Learned estimates of DFT results for known or invented materials

tetragonal Cu2 O3 Zn1 (space group I-4m2); ML-r²SCAN+U; net magnetic moment μ 0.00 Bohr magnetons per atom
cubic Ir3 Sc2 Zr1 (space group Fm-3m); ML-r2SCAN; intensity reflection coefficient at 650 nm 58 %
Y2MoO6 (100) grown on Hf2Ge (211), lattice match 2; ML-r²SCAN+rVV10; shortest nearest-neighbour distance across the interface 2.0 Å
rhombohedral Ge10 S6 Se1 Te3 (space group R-3m), (10-14) slab; ML-r2SCAN; estimated surface electronic gap 0.4 eV
hexagonal Al1 Pd1 Pr1 (space group P-62m); ML-r2SCAN; volume-normalised absorption cross-section of a small spherical particle in water over 700–1350 nm 5.9 μm²/μm³
tetragonal Mg2 S1 Te1 (space group I-42d); ML-r²SCAN+rVV10 shifted to the HSE06 gap; refractive index extrapolated to infinite wavelength 2.2
In12CuAg3Au7 (space group P312); ML-r2SCAN; intensity reflection coefficient at 550 nm 78 %
Fe3Sb4As4Rh (space group P4/mmm); ML-r2SCAN; Fermi-surface rms average of vF 3.4 ×10⁵ m/s
Ca4Co2In3 (space group P2/m); ML-r2SCAN; longitudinal sound velocity vL 4.0 km/s
monoclinic Bi1 La2 S6 Tl3 (space group C2/m); ML-r²SCAN+rVV10 shifted to the HSE06 gap; absorption threshold for vertical transitions at α = 1 μm⁻¹ 2.6 eV
trigonal Cl9 Ga2 Rb3 (space group P-3m1); ML-r²SCAN+U+rVV10 shifted to the HSE06 gap; double refraction at long wavelengths 0.005
triclinic Cr1 Ni5 Sb1 (space group P1); ML-r2SCAN; Fermi-surface rms average of vF 1.6 ×10⁵ m/s